Approximate values: calculated results with some random noise added.

Next is Te replacing N at the interface between Al₀.₂₅Ga₀.₇₅N and the GaN(0001) substrate (2.85·10¹⁴ at./cm²), where approximate HSE06 puts the segregation energy E_seg from the Al₀.₂₅Ga₀.₇₅N interior at about -0.23 eV.
Modelling the copper(001)/zirconia(1̄11) (baddeleyite type) interface with approximate r2SCAN+rVV10 with HSE06 band edges, one finds that the φ_Bn is about 1.82 eV.
For a system consisting of the Va_W–Va_W center in 2H-Se₂W (No. 194), the approximate r2SCAN binding energy of the complex ((Va_W-Va_W)⁰ formed from Va_W⁰ + Va_W⁰, positive means attraction) is 2.03 eV.
Question: For the Hᵢ–Oᵢ center in c-In₂O₃, what is the metastable (+/0) CTL above the VBM in approximate HSE06? Answer: about 2.3 eV.
Note on the As_Si–Va_C center in 4H-CSi: binding energy of the complex (neutral defects, positive means attraction) with approximate HSE06 is about 2.5 eV.
With exchange and correlation described by approximate r2SCAN, the upper bound on the migration barrier in the (0 1 0) plane for the Sn–vacancy pair moving on the Hf sublattice in polar orthorhombic HfO₂ (charge state -4) (remark: The r2SCAN search in the smaller supercell gave a path whose top lies 0.5 eV above this path's highest saddle in that same cell; The r2SCAN search in 96 sites also met a path whose top is at only about 2.2 eV) is 2.4 eV.
The approximate r2SCAN+rVV10 with HSE06 band edges functional places the conduction band step from GaSe to Si for the cubic silicon(111)/ε-GaSe(0001) interface at about -0.4 eV.
The approximate r2SCAN+rVV10 functional places the energy per unit area to separate the interface into unrelaxed slabs for monolayer gallium telluride contacted by AuIn₂(111) at about 0.43 J/m2.
[approximate HSE06] The binding energy of the complex (neutral defects, positive means attraction) for the F_C–Fᵢ center in 4H-CSi (No. 186) is 5.3 eV.
For the (0/-) CTL above the VBM of O on N's site next to Si on N's site in β-Si3N4 (P63/m), approximate PBE0 yields 4.5 eV.
For wide sample 8 of the Si/amorphous Ti₀.₅₀Si₀.₅₀ junction with Si replaced by S at site 15 of the film (coordination shell of 6 Ti and 2 Si), approximate r2SCAN (VASP, relaxed, force limit: 0.01) gives the shift in the Schottky barrier for electrons as -0.1 eV.
The table lists the approximate r2SCAN upper-bound migration barrier for 3D percolation for the S–vacancy pair moving on the O sublattice in β-Ga₂O₃ (charge state 0) as 3.68 eV.
Approximate r2SCAN substitutional impurity energy in the first atomic plane of silicon, referenced to the principal interfacial site for boron occupying Ge or Si lattice sites at the interface of germanium on (110)-oriented silicon (1.59·10¹⁴ at./cm²): 0.10 eV.
Entry for lanthanum oxybromide/Mo₀.₇₅W₀.₂₅Te₂ bilayer (remark: this method failed a lab check: barrier for holes): approximate r2SCAN+rVV10 with HSE06 band edges valence band step from LaOBr to Mo₀.₇₅W₀.₂₅Te₂ = about 3.1 eV.
Within approximate r2SCAN, the segregation energy E_seg from the In₀.₅Ga₀.₅P interior for scandium incorporated on aluminum, gallium or indium sites at the interface between In₀.₅Al₀.₅P and the In₀.₅Ga₀.₅P(001) substrate (0.78·10¹⁴ at./cm²) comes to -0.01 eV.
Question: For indium monoselenide/WTeSe bilayer (remark: this method failed a lab check: barrier for holes), what is the valence band step from InSe to WTeSe in approximate r2SCAN+rVV10 with HSE06 band edges? Answer: 1.25 eV.
